Output of a DFT surrogate for possibly hypothetical materials:

C₆H₇As₃O (C2/c) / ML-r2SCAN+rVV10 shifted to the HSE06 gap / direct absorption coefficient at 589 nm 0.0 per μm
GdPd5 (Cmmm) / ML-r2SCAN / 11 component of the elastic stiffness tensor in Voigt notation 196 GPa
Sr₅Al₂Ni₂Pd₆ (P4/mmm) / ML-r2SCAN / interband contribution to ε2 at 0.75 eV 43.5
Ca₃N (P6₃22) / ML-r2SCAN (remark: probably metallic, and in good metals electrons carry most of the heat) / minimum lattice thermal conductivity κ_min 0.658 W/(m·K)